PtRh₄ in Immm
functional: ML-r²SCAN
predicted band gap Eg: 0.00 eV

B₁₂Ce₃SiTa₃Ti₄ in Pbam
functional: ML-r²SCAN
predicted band gap Eg: 0.00 eV

La₂PtSb₂ in I4̄2d
functional: ML-r²SCAN+rVV10
predicted band gap Eg: 0.12 eV

LaNbSn₂ in Amm2
functional: ML-r²SCAN
predicted band gap Eg: 0.00 eV

CsI₂In in P2₁/c
functional: ML-r²SCAN+rVV10
predicted band gap Eg: 2.30 eV

As₃Ca₂MgRh₄ in P4̄m2
functional: ML-r²SCAN
predicted band gap Eg: 0.00 eV

CuGaPdPt in Pmmm
functional: ML-r²SCAN
predicted band gap Eg: 0.00 eV

Co₂Si in P6̄2m
functional: ML-r²SCAN
predicted band gap Eg: 0.00 eV